Estimates, from a fitted model

# ML-estimated Debye temperature Θ_D [kelvin]; ML-estimated volume per atom [Å³]; ML-estimated polycrystalline bulk modulus [GPa]
As1 Bi1 O1 Zn1 190 20 58
Yb0.94Sr0.06 120 41 17.2
Au1 P1 190 20 62
TaSe0.34Te1.66 160 26 45.2
Co4 La1 Sb12 300 23 92
K0.88Nb3O1.4Br2.6 230 22 46.4
Pd2.22Mn0.06Ni1.02Sn0.7 280 14.6 167
Dy4Te3Se2.8S1.2 200 27 54
As1 Yb1 Zn1 (P63/mmc) 240 21 62
Be4 Ga1 Pt1 540 10.0 165
Sb2 Sc1 260 24 65
Hf3NaFe2 240 19.5 76
As1 Zr2 320 19.6 128
Mn1.24Al0.01Ge 420 14.0 105
Br1 Fe1 Se1 180 24 20.8
CdPb2 100 27 39.6
Nd6 S3 Sc2 Se9 250 25 71
Br1 Cl4 Cr3 Pb1 S3 230 22 34.5
Cl2 Eu1 P2 230 25 30.1
Te0.75Mo0.25O2 290 14.3 46.3
NdAs2Rh2 300 17.7 127
LaSc2 230 29 43.4
Ca1 Ni1 O4 Y1 470 11.8 146
Al1 Si2 Ti5 (I4/mcm) 560 15.8 130